Rough figures, taken from calculations and perturbed at random.

Using approximate r²SCAN with HSE06 band edges, we find that the Schottky barrier to the valence band for a Zn/diamond(111) Schottky junction (remark: this method failed its lab check) is about 1.01 eV.
The Schottky barrier to the valence band for a ZrOs/3C-SiC(110) Schottky junction (remark: this method failed its lab check), according to approximate r²SCAN with HSE06 band edges, is about 2.25 eV.
For reference, the approximate r²SCAN with HSE06 band edges Schottky barrier to the valence band for a ScPd2Ga/BAs(110) Schottky junction (remark: this method failed its lab check) is 0.5 eV.
[approximate r²SCAN+rVV10 with HSE06 band edges] The Schottky barrier to the valence band for Fm-3m Pt(111) on R-3m KNdTe2(10-14) (remark: this method failed a lab check: a barrier's change between two metals on one substrate; 4f levels left out) is about 0.6 eV.
The Schottky barrier to the valence band that approximate r²SCAN+rVV10 with HSE06 band edges assigns to P4/mmm SrNb4O6(001) on F-43m GaP(110) (remark: this method failed a lab check: a barrier's change between two metals on one substrate) is 1.46 eV.
Method: approximate r²SCAN with hybrid band edges; property: valence band offset (VBO, barrier for holes); structure: Ga2O3 in contact with GaP (remark: a learned potential made the glass; this method failed its lab check); value: 2.9 eV.
At the approximate r²SCAN with HSE06 band edges level, the Schottky barrier to the valence band for Zr5Si3 on H-terminated diamond(111) (remark: this method failed its lab check) is 0.36 eV.
Using approximate r²SCAN with HSE06 band edges, we find that the Schottky barrier to the valence band for a largely disordered Ca3Mo electrode on ZrO2 (remark: a learned potential made the glass; doubtful) is 3.97 eV.
Estimated Schottky barrier to the valence band for a W/Ge(001) Schottky junction (approximate r²SCAN with HSE06 band edges): 0.3 eV.
What does approximate r²SCAN with HSE06 band edges give for the Schottky barrier to the valence band of a ScPd/6H-SiC(000-1) Schottky junction (remark: this method failed its lab check)? about 1.46 eV.
Note on a Hf3Pd electrode on SiO2 (remark: a learned potential made the glass; doubtful): Schottky barrier to the valence band with approximate r²SCAN with HSE06 band edges is 5.46 eV.
This section concerns a TiB/3C-SiC(001) Schottky junction (remark: this method failed its lab check), whose Schottky barrier to the valence band in approximate r²SCAN with HSE06 band edges is 1.70 eV.
In the approximate r²SCAN+rVV10 with HSE06 band edges description of single-layer BiOI/NiAl(110) (remark: this method failed a lab check: a barrier's change between two contacts, against spectra), the Schottky barrier to the valence band is about 2.23 eV.
The table lists the approximate r²SCAN with HSE06 band edges Schottky barrier to the valence band for RhTe on InGaAs2(110) (remark: this method failed its lab check) as 0.58 eV.
What does approximate r²SCAN+rVV10 with HSE06 band edges give for the Schottky barrier to the valence band of hexagonal C(0001) deposited on GeF2(011) (remark: this method failed a lab check: a barrier's change between two metals on one substrate)? about 2.8 eV.
Here the Schottky barrier to the valence band for a Hf5Si3/Si(001) Schottky junction, with segregated B (remark: this method failed its lab check) is given by approximate r²SCAN with HSE06 band edges as about 0.93 eV.
